{"formula": "calcium metatantalate (CaTa2O6)", "sg": "No. 62", "case": "(100) facet, from the bulk band edges", "xc": "ML-DFT-r2SCAN", "ionization energy [eV]": 7.59}
{"formula": "ordered BeZn2.5Cd0.5Se4", "sg": "No. 70", "case": "(001) facet, from the bulk band edges", "xc": "ML-DFT-HSE06", "ionization energy [eV]": 6.17}
{"formula": "LiMgCdGaO4", "sg": "Pc", "case": "(010) surface, from the bulk band edges", "xc": "ML-DFT-r2SCAN", "ionization energy [eV]": 6.41}
{"formula": "MnW2O4", "sg": "No. 57", "case": "(110) facet, from the bulk band edges", "xc": "ML-DFT-HSE06", "ionization energy [eV]": 4.74}
{"formula": "NaCeF4", "sg": "No. 141", "case": "(001) facet, from the bulk band edges", "xc": "ML-r²SCAN+U", "ionization energy [eV]": 4.01}
{"formula": "Ca6Y3Nb3AsO19", "sg": "No. 1", "case": "(011) facet, from the bulk band edges", "xc": "ML-DFT-r2SCAN", "ionization energy [eV]": 3.69}
{"formula": "Pu2V4Ni2MoO19", "sg": "No. 11", "case": "(100) facet, from the bulk band edges", "xc": "ML-DFT-HSE06", "ionization energy [eV]": 8.75}
{"formula": "Ag3Th(PO4)(P2O7)", "sg": "P-1", "case": "(001) surface, from the bulk band edges", "xc": "ML-DFT-r2SCAN", "ionization energy [eV]": 6.62}
{"formula": "MgBiO2F", "sg": "P21/m", "case": "(001) surface, from the bulk band edges", "xc": "ML-DFT-HSE06", "ionization energy [eV]": 6.10}
{"formula": "KNa2VO4", "sg": "I-42m", "case": "(102) surface, from the bulk band edges", "xc": "ML-DFT-HSE06", "ionization energy [eV]": 6.29}
{"formula": "KScTe2", "sg": "No. 38", "case": "(001) facet, from the bulk band edges", "xc": "ML-r²SCAN+rVV10", "ionization energy [eV]": 2.09}
{"formula": "LiCaGaN2", "sg": "No. 14", "case": "(010) facet, from the bulk band edges", "xc": "ML-DFT-HSE06", "ionization energy [eV]": 4.16}
{"formula": "Na2Co2WO6", "sg": "R3m", "case": "(0001) surface, from the bulk band edges", "xc": "ML-r²SCAN+U", "ionization energy [eV]": 3.13}
{"formula": "gold(I) sulfide (Au2S)", "sg": "No. 224", "case": "(100) facet, from the bulk band edges", "xc": "ML-DFT-r2SCAN", "ionization energy [eV]": 6.58}
{"formula": "magnesium silicon arsenide (MgSiAs2)", "sg": "No. 122", "case": "(001) facet, from the bulk band edges", "xc": "ML-DFT-HSE06", "ionization energy [eV]": 5.80}
{"formula": "BaSr2InO4F", "sg": "No. 140", "case": "(112) facet, from the bulk band edges", "xc": "ML-DFT-r2SCAN", "ionization energy [eV]": 4.00}
{"formula": "AgBS2", "sg": "R3c", "case": "(02-21) surface, from the bulk band edges", "xc": "ML-DFT-HSE06", "ionization energy [eV]": 6.50}
{"formula": "BeZn3Bi2As6", "sg": "No. 31", "case": "(010) facet, from the bulk band edges", "xc": "ML-DFT-r2SCAN", "ionization energy [eV]": 4.74}
{"formula": "Ca3Ga2P4", "sg": "No. 14", "case": "(010) facet, from the bulk band edges", "xc": "ML-DFT-HSE06", "ionization energy [eV]": 4.19}
{"formula": "FeGaF6", "sg": "No. 148", "case": "(01-12) facet, from the bulk band edges", "xc": "ML-r²SCAN+U", "ionization energy [eV]": 11.16}
{"formula": "SrNi(SO4)2", "sg": "No. 148", "case": "(0001) facet, from the bulk band edges", "xc": "ML-r²SCAN+U", "ionization energy [eV]": 5.97}
{"formula": "Mg8Al15OsO32", "sg": "No. 166", "case": "(0001) facet, from the bulk band edges", "xc": "ML-DFT-r2SCAN", "ionization energy [eV]": 3.89}
{"formula": "Sr4In6O13", "sg": "No. 45", "case": "(100) facet, from the bulk band edges", "xc": "ML-DFT-r2SCAN", "ionization energy [eV]": 5.49}
{"formula": "C12H20Ge2O2", "sg": "No. 14", "case": "(011) facet, from the bulk band edges", "xc": "ML-DFT-HSE06", "ionization energy [eV]": 5.70}
{"formula": "SrVO3", "sg": "No. 2", "case": "(01-1) facet, from the bulk band edges", "xc": "ML-DFT-HSE06", "ionization energy [eV]": 5.26}
{"formula": "RaSiO3", "sg": "No. 2", "case": "(001) facet, from the bulk band edges", "xc": "ML-DFT-r2SCAN", "ionization energy [eV]": 5.21}
{"formula": "Hf2ON2", "sg": "No. 1", "case": "(001) facet, from the bulk band edges", "xc": "ML-DFT-HSE06", "ionization energy [eV]": 6.72}
{"formula": "Mg2CdSeS2", "sg": "No. 36", "case": "(110) facet, from the bulk band edges", "xc": "ML-r²SCAN+rVV10", "ionization energy [eV]": 6.67}
{"formula": "Na2ZnAg5H5C8N2", "sg": "P-1", "case": "(01-1) surface, from the bulk band edges", "xc": "ML-r²SCAN+rVV10", "ionization energy [eV]": 4.85}
{"formula": "BaDy2CaO5", "sg": "No. 127", "case": "(100) facet, from the bulk band edges", "xc": "ML-DFT-r2SCAN", "remark": "4f levels left out", "ionization energy [eV]": 3.81}
{"formula": "cubic ruthenium diselenide", "case": "(111) facet, from the bulk band edges", "xc": "ML-DFT-r2SCAN", "ionization energy [eV]": 6.08}
{"formula": "zinc tantalate (ZnTa2O6)", "sg": "No. 12", "case": "(101) facet, from the bulk band edges", "xc": "ML-DFT-HSE06", "ionization energy [eV]": 8.76}